# ML estimates for known or invented materials

| compound | symmetry | theory | effective mass of a hole (m*h) [m₀] |
|---|---|---|---|
| Hg3Ta2(SO4)F10 | Fdd2 | ML-r2SCAN+rVV10 | 2.11 |
| K2PdBr5Cl | C2 | ML-r2SCAN+U+rVV10 | 1.57 |